Estimates, from a fitted model

Columns: ML-estimated forbidden gap [electron volts]; ML-estimated enthalpy of formation [eV/atom]; ML-estimated elastic modulus [gigapascals]; ML-estimated bulk modulus K [gigapascals]; ML-estimated room-temperature thermal conductivity [W/(m K)]
K2Ti3O7: 3.4 -3.06 125 98 2.80
In0.4Sb0.6: 0.40 -0.11 52 43.0 6.6
NdAlS2O: 3.3 -2.48 132 103 2.16
Y0.3Sc0.7H3: 2.2 -0.57 139 82 5.8
MgO6Sc2Sr2: 5.5 -3.50 187 124 2.99
Lu0.9AlNd0.1O3: 7.5 -3.71 300 216 5.2
HgS0.24N0.76: 1.3 0.37 53 56 2.30
In0.87AgSn0.13O2: 3.0 -1.25 92 129 3.20